Estimated by a model fitted to DFT

crystal	symmetry	case	functional	migration barrier [eV]
AlN	P63mc	Fe migration by the interstitial mechanism, wurtzite, charge +3	ML-predicted r²SCAN	2.01
germanium (Ge)	-	Ge-vacancy-assisted migration of Ge-site Mo, doubly positive	surrogate r²SCAN	1.58
magnesium oxide (MgO)	-	migration of the Cl interstitial, triply positive	estimated r²SCAN	1.77
silicon (Si)	-	Si-vacancy-assisted migration of Si-site Nb, doubly negative	ML-r²SCAN	1.86
GaP	F-43m	Mo migration by the interstitial mechanism, zinc-blende, charge +2	estimated r²SCAN	1.23
GeO2	P42/mnm	Sb migration by the vacancy mechanism, rutile, on Ge's site, paired with a vacancy of Ge, charge -3	ML-predicted HSE	3.18
WC-type tantalum nitride	P-6m2	Ta-vacancy-assisted migration of Ta-site O	ML-r²SCAN	4.12
zinc oxide (ZnO)	-	Zn-vacancy-assisted migration of Zn-site In, singly negative	ML-predicted HSE	1.22
Ag	Fm-3m	F migration by the interstitial mechanism, fcc	ML-r²SCAN	0.33
TiO2	P42/mnm	Au migration by the interstitial mechanism, rutile, charge +2	ML-HSE	0.75
indium phosphide (InP)	-	P-vacancy-assisted migration of P-site Te, doubly positive	ML-estimated HSE	2.67
InGaZnO4	P2/m	W migration by the interstitial mechanism, ordered crystalline, charge +3	ML-predicted r²SCAN	1.24
gallium nitride (GaN)	-	N-vacancy-assisted migration of N-site Cl, triply positive	ML-HSE	4.01
Y3Al5O12	Ia-3d	S migration by the interstitial mechanism, garnet, charge -2	ML-predicted r²SCAN	1.19
zircon-type hafnium silicate	I41/amd	O-vacancy-assisted migration of O-site As, singly negative	ML-HSE	4.16
ordered ferroelectric Hf0.5Zr0.5O2	Pc	migration of the Cr interstitial, net charge 0	ML-predicted r²SCAN	1.97
hexagonal lanthanum oxide	P-3m1	migration of the Cl interstitial, singly positive	surrogate r²SCAN	1.3
rhombohedral yttrium oxyfluoride	R-3m	migration of the Si interstitial, doubly positive	ML-predicted HSE	1.7
CdTe	F-43m	C migration by the vacancy mechanism, zinc-blende, on Te's site, paired with a vacancy of Te, charge +2	ML-predicted r²SCAN	1.32
WSe2	P63/mmc	Fe migration by the interstitial mechanism, bulk 2H, charge +3	ML-predicted r²SCAN	1.1
AlAs	F-43m	B migration by the vacancy mechanism, zinc-blende, on Al's site, paired with a vacancy of Al, charge -3	ML-r²SCAN	2.12
rock-salt titanium carbide	Fm-3m	C-vacancy-assisted migration of C-site Cd	estimated r²SCAN	4.89
β-silicon nitride	P63/m	migration of the Nb interstitial, net charge 0	ML-predicted r²SCAN	0.9
SiC	F-43m	Cr migration by the vacancy mechanism, 3C, on Si's site, paired with a vacancy of Si, charge -1	ML-predicted HSE	4.57
bixbyite scandium oxide	Ia-3	migration of the Pd interstitial, net charge 0	ML-r²SCAN	0.73
zircon-type ZrSiO4	I41/amd	migration of the Zn interstitial, doubly positive	ML-estimated r²SCAN	0.06
bixbyite yttrium oxide	Ia-3	O-vacancy-assisted migration of O-site Cl, singly positive	surrogate r²SCAN	2.69
bulk 2H-tungsten disulfide	P63/mmc	migration of the Nb interstitial, singly positive	ML-predicted HSE	1.28
θ-alumina	C2/m	Al-vacancy-assisted migration of Al-site K, net charge -5	ML-estimated HSE	2.88
tetragonal zirconia	P42/nmc	migration of the Sb interstitial, net charge +5	ML-estimated r²SCAN	2.83
cuprite cuprous oxide	Pn-3m	migration of the Zr interstitial, net charge +4	ML-predicted r²SCAN	0.99
fluorite-type calcium fluoride	Fm-3m	migration of the Sb interstitial, singly negative	ML-predicted r²SCAN	0.71